Predictions of a model fitted to DFT for possibly hypothetical materials (not first-principles results)

Calculations on V(Ga) migration in Ga5 W1 (P6₃22) (path: the easiest) with ML-r²SCAN on a learned potential's paths yield a migration barrier of 0.45 eV.
With ML-HSE06 on a learned potential's paths, we obtain for V(O) migration in orthorhombic perovskite SrZrO₃ (Pnma) (ion charge: -2, path: the easiest) a migration barrier of 0.58 eV.
With ML-r²SCAN+rVV10 on a learned potential's paths, we obtain for V(Te) migration in Nb1 Te2 (C2/m) (path: the easiest) a migration barrier of 1.03 eV.
Calculations on O migration by the vacancy mechanism in Mg2TiO4 (C2/m) (charge: -2, path: the easiest) with ML-r²SCAN on a learned potential's paths yield a migration barrier of 0.69 eV.
With ML-HSE06 on a learned potential's paths, we obtain for V(Y) migration in Ga7 N8 Y1 (Cm) (ion charge: 3, path: the easiest) a migration barrier of 1.34 eV.
Calculations on Znᵢ migration in Hg1 Se8 Zn7 (F4̄3m) (ion charge: 2, path: the easiest) with ML-HSE06 on a learned potential's paths yield a migration barrier of 0.76 eV.
Calculations on Sr migration by the vacancy mechanism in Sr3Sn2O9 (C2/c) (charge: 2, path: the easiest) with ML-HSE06 on a learned potential's paths yield a migration barrier of 1.40 eV.
Calculations on Ga migration by the vacancy mechanism in Ba5Ga6O14 (P21/c) (charge: 2, path: the easiest) with ML-HSE06 on a learned potential's paths yield a migration barrier of 1.54 eV.
Calculations on V(Ba) migration in Ba2 Ga1 (Pnma) (path: the easiest) with ML-r²SCAN on a learned potential's paths yield a migration barrier of 0.31 eV.
Calculations on Zr migration by the interstitial mechanism in Sr2ZrTiN4 (P4/nmm) (charge: 2, path: the easiest) with ML-r²SCAN on a learned potential's paths yield a migration barrier of 1.30 eV.
Calculations on V(Br) migration in Br4 Cs2 Pt1 (P4/mmm) (ion charge: -1, path: the easiest) with ML-HSE06 on a learned potential's paths yield a migration barrier of 0.47 eV.
Calculations on Ruᵢ migration in Cl6 Li1 Rb1 Ru1 (P312) (ion charge: 1, path: the easiest) with ML-r²SCAN+rVV10 on a learned potential's paths yield a migration barrier of 0.82 eV.